# Neural-network predictions for real and hypothetical materials (not calculations)

ML-r2SCAN predicts that Ca3Fe2Si9Ir10Pt3 (I4mm) has a visible light transmission (VLT) through a 10 nm film of 25.2 %.
ML-r2SCAN predicts that tetragonal CGePrSc2 (P4/mmm) has a visible light transmission (VLT) through a 10 nm film of 29.1 %.
ML-r2SCAN predicts that tetragonal Mg-Mn-Al-Rh compound Mg2Mn5Al3Rh10 (P-42m) has a visible light transmission (VLT) through a 10 nm film of 25.9 %.
ML-r2SCAN gives hexagonal Sc-Ni-Ir-Sn compound Sc3Ni2IrSn3 (P-62m) a visible light transmission (VLT) through a 10 nm film of 19.1 %.
ML-r2SCAN predicts that tetragonal La-Au-Ga-Sn compound LaAuGa2Sn (I4mm) has a visible light transmission (VLT) through a 10 nm film of 17.8 %.
ML-r2SCAN gives monoclinic Ag3Cr2GeSn2Y (Pm) a visible light transmission (VLT) through a 10 nm film of 22.3 %.
ML-r2SCAN gives orthorhombic ScWN2 (scandium tungsten nitride) (Pnma) a visible light transmission (VLT) through a 10 nm film of 33.4 %.
ML-r2SCAN predicts that monoclinic Ga-Ag-Hf compound Ga4AgHf7 (C2/m) has a visible light transmission (VLT) through a 10 nm film of 24.8 %.
ML-r2SCAN gives tetragonal Mg-Nb-Al-Ni compound Mg2Nb3Al18Ni (P4mm) a visible light transmission (VLT) through a 10 nm film of 12.2 %.
ML-r2SCAN predicts that orthorhombic Y-Ru-Al compound YRuAl4 (Pmma) has a visible light transmission (VLT) through a 10 nm film of 18.9 %.
ML-r2SCAN+rVV10 predicts that monoclinic Ca2IrSb2 (calcium iridium antimonide) (C2/m) has a visible light transmission (VLT) through a 10 nm film of 38.0 %.
ML-r2SCAN predicts that triclinic Ag-Fe-Al compound Ag3Fe4Al4 (P-1) has a visible light transmission (VLT) through a 10 nm film of 24.5 %.
ML-r2SCAN predicts that URhSn2 (P4/nmm) has a visible light transmission (VLT) through a 10 nm film of 25.0 %.
ML-r2SCAN predicts that orthorhombic Ag2Ca5Ho4La4Y5 (Cmcm) has a visible light transmission (VLT) through a 10 nm film of 32.2 %.
ML-r2SCAN predicts that monoclinic La-Pt-Ga compound La3Pt3Ga (C2/m) has a visible light transmission (VLT) through a 10 nm film of 34.5 %.
ML-r2SCAN predicts that tetragonal Zr-Rh-Ir-Ga compound ZrRhIrGa (I-4m2) has a visible light transmission (VLT) through a 10 nm film of 21.2 %.
ML-r2SCAN predicts that tetragonal Sc7NbGa4Si4 (scandium niobium gallium silicide) (P-4m2) has a visible light transmission (VLT) through a 10 nm film of 23.2 %.
ML-r2SCAN gives NbMg (Cmmm) a visible light transmission (VLT) through a 10 nm film of 20.7 %.
ML-r2SCAN predicts that tetragonal Hf3VGa6Si4 (hafnium vanadium gallium silicide) (P-42m) has a visible light transmission (VLT) through a 10 nm film of 15.8 %.
ML-r2SCAN gives monoclinic La-Pd-Au compound La2PdAu2 (C2/m) a visible light transmission (VLT) through a 10 nm film of 39.9 %.
ML-r2SCAN gives Zn2SiGa2 (I4/mmm) a visible light transmission (VLT) through a 10 nm film of 8.38 %.
ML-r2SCAN predicts that Ba2Fe3CuSb4 (P-4m2) has a visible light transmission (VLT) through a 10 nm film of 35.3 %.
ML-r2SCAN gives trigonal CuN6PV4Y2 (P3m1) a visible light transmission (VLT) through a 10 nm film of 34.7 %.
ML-r2SCAN gives rhombohedral Ca-Ni-In compound Ca3NiIn8 (R3m) a visible light transmission (VLT) through a 10 nm film of 22.6 %.